In place of calculations or measurements, all entries below give a machine-learned model's estimate of what the named method would yield. Some random noise has been added.

The table lists the estimated r2SCAN segregation energy for one vanadium atom in an interstitial position at the Si(110) face beneath a layer of Ru (hcp) (remark: an idealized interface) as about -2.0 eV.
The relaxed film-substrate work of separation that estimated r2SCAN+rVV10 assigns to Cr(110) on rock salt-type TiN(110) with 5.3e14 Cl atoms per square centimetre where the two meet (remark: this method has passed no lab check, and failed one on pairs that react) is 0.71 J/m2.
Question: For the C-on-Si substitution at the interface that Si(001) forms with CuAl (relaxed from COD 9017528) (remark: an idealized interface), what is the segregation energy (final minus initial energy as the dopant leaves the semiconductor interior for the best interface site) in estimated r2SCAN? Answer: about -0.3 eV.
As for N at a site normally held by Si at the Ir2Si (Co2Si type)/Si(110) interface (remark: an idealized interface), the interface segregation energy (referenced to the dopant inside the semiconductor, negative if the best interface site attracts it) with estimated r2SCAN comes out at -1.2 eV.
The pairing energy (isolated neutral defects minus neutral pair, positive if bound) obtained with estimated HSE06 for the nearest-neighbour configuration of one Te atom in place of a host P atom and the Pd interstitial in zinc-blende InP is 0.60 eV.
Estimated HSE06 | a single Na atom replacing Ge as a nearest neighbour of one S atom in an interstitial position in germanium | defect-pair binding energy (all species neutral, positive for attraction) | about 2.5 eV
The short answer is that the estimated HSE06 neutral-pair binding energy (positive when the pair is more stable than its separate neutral parts) for GaP containing the Pt_Ga substitutional defect and one C atom in place of a host Ga atom as nearest neighbours is 0.7 eV.
We consider a pair of adjacent defects in rock-salt MgO comprising a single In atom replacing Mg and Na at an interstitial site, for which the estimated HSE06 binding energy (energy released when two neutral defects form a neutral pair) is 0.7 eV.
Estimated r2SCAN puts the segregation energy per dopant atom for the amorphous Tb2O3/Si(001) heterointerface hosting one Al atom in an interstitial position (remark: an idealized interface; a learned potential made the glass) at about -4.10 eV.
